Surrogate-model predictions

surrogate r²SCAN+rVV10 gives hexagonal Nb₂GaC(0001)/trigonal Sm₂O₂S(0001) (remark: this method failed a lab check: work of separation) a work of separation of 2.56 J/m². surrogate r²SCAN+rVV10 predicts that R-3m Bi4Se3(0001) on F-43m BP(111)B (remark: this method failed a lab check: work of separation) has a work of separation of 0.65 J/m². surrogate r²SCAN+rVV10 gives TiN(001) on top of PdSi(011) (remark: this method has passed no lab check, and failed one on pairs that react) a work of separation of 1.65 J/m². surrogate r²SCAN+rVV10 gives cubic BaO(100)/tetragonal AgLaOS(001) a work of separation of 1.47 J/m².